## La0.72Ta0.19Hf0.09Ox glass
ML-r2SCAN+rVV10 results
remark: a learned potential made the glass
mass density: 6.95 g/cc

## BAlGaOx glass (B:Al:Ga = 40:33:27)
ML-r2SCAN+rVV10 results
remark: a learned potential made the glass
mass density: 3.24 g/cc

## Se0.62Ge0.25Sn0.13 glass
ML-r2SCAN+rVV10 results
remark: a learned potential made the glass
mass density: 4.64 g/cc

## amorphous Si49Co27B24 oxynitride with 22% N
ML-r2SCAN+rVV10 results
remark: a learned potential made the glass
mass density: 2.89 g/cc